crystal	symmetry	theory	ΔE_C* (r2SCAN) [eV]
(12̄4) C₁₆H₁₅ClN₂OS surface	P1̄	ML-r2SCAN	4.58